Estimates for ideal, clean interfaces

MoC(10-10) on a SrMg(110) substrate | ML-estimated r2SCAN+rVV10 | ideal work of separation: 2.65 J/m^2
Ru(0001) on a Hf2N2S(0001) substrate | ML-estimated r2SCAN+rVV10 (remark: this method failed a lab check: work of separation) | ideal work of separation: 2.65 J/m^2
Fm-3m Co(111) on Fm-3m PaAs(100) | ML-estimated r2SCAN+rVV10 | ideal work of separation: 3.61 J/m^2
Co2MnGa(100) on a LaCuOSe(102) substrate | ML-estimated r2SCAN+rVV10 (remark: this method failed a lab check: work of separation) | ideal work of separation: 1.94 J/m^2
trigonal SiO2(10-11) on a RbAu(110) substrate | ML-estimated r2SCAN+rVV10 | ideal work of separation: 1.44 J/m^2
R-3m Ca2PI(0001) on P-3m1 SnS2(0001) | ML-estimated r2SCAN+rVV10 | ideal work of separation: 0.16 J/m^2
TbMg(100) on a Bi2Ti4O11(100) substrate | ML-estimated r2SCAN+rVV10 (remark: this method failed a lab check: work of separation) | ideal work of separation: 2.96 J/m^2
rhombohedral GeTe(11-20) on a Li2CN2(101) substrate | ML-estimated r2SCAN+rVV10 | ideal work of separation: 0.32 J/m^2
Cr3C2(101) on a HfH2(101) substrate | ML-estimated r2SCAN+rVV10 | ideal work of separation: 3.42 J/m^2
NbP(001) on a Mo3Al2C(100) substrate | ML-estimated r2SCAN+rVV10 | ideal work of separation: 4.37 J/m^2
P63/mmc Nb2AlC(10-10) on P42/mnm RuO2(100) | ML-estimated r2SCAN+rVV10 | ideal work of separation: 3.39 J/m^2
Al(111) on YB-ended YB2(11−21) (aluminium diboride structure) | ML-estimated r2SCAN+rVV10 (remark: this method has passed no lab check, and failed one on pairs that react) | ideal work of separation: 2.28 J/m^2
NiSi(001) on a NbIr(110) substrate | ML-estimated r2SCAN+rVV10 | ideal work of separation: 4.56 J/m^2
cubic ZrO2(110) on a LaOF(100) substrate | ML-estimated r2SCAN+rVV10 | ideal work of separation: 1.39 J/m^2
P4/mmm Ba2Nb5O9(001) on Fd-3m Ge(111) | ML-estimated r2SCAN+rVV10 (remark: this method failed a lab check: work of separation) | ideal work of separation: 1.42 J/m^2
Ag(100) on a ZrRu(110) substrate | ML-estimated r2SCAN+rVV10 | ideal work of separation: 2.79 J/m^2